# ML estimates (not first-principles results)

We ran ML-r2SCAN+rVV10 on AgMg(110) on baddeleyite-type ZrO2(111) (remark: this method failed a lab check) and found that its interfacial work of separation is 1.01 J/m².

We ran ML-r2SCAN+rVV10 on Zr(0001) on LiNbO3(11−20) (remark: this method failed a lab check) and found that its interfacial work of separation is 3.00 J/m².

We ran ML-r2SCAN+rVV10 on Sr(001) on CeO2(111) (fluorite structure) (remark: this method failed a lab check) and found that its interfacial work of separation is 1.62 J/m².

We ran ML-r2SCAN+rVV10 on NiAl(110) on ZrC(001) (rock salt structure) (remark: this method failed a lab check) and found that its interfacial work of separation is 2.32 J/m².